| Crystal | Space group | Theory | Unscreened plasma energy of free electrons [eV] |
|---|---|---|---|
| TiRhPdCu | Pmmm | ML-DFT (r2SCAN) | 3.0 |
| Cr5Si3 | P63/mcm | ML-DFT (r2SCAN) | 2.3 |
| InTm | Fmmm | ML-r2SCAN+rVV10 | 4.4 |
| V<sub>3</sub>Re<sub>3</sub>Sn<sub>2</sub> | R32 | ML-DFT (r2SCAN) | 2.6 |
| Ag<sub>4</sub>La<sub>2</sub>Sn | C2/m | ML-DFT (r2SCAN) | 2.8 |
| Ca<sub>7</sub>YSn<sub>8</sub>Pd<sub>12</sub> | P4mm | ML-DFT (r2SCAN) | 3.9 |
| Ca<sub>2</sub>Nb<sub>6</sub>Ga<sub>5</sub>NiPd<sub>2</sub> | C2/m | ML-DFT (r2SCAN) | 2.6 |
| Mo<sub>3</sub>P | I-42m | ML-DFT (r2SCAN) | 2.5 |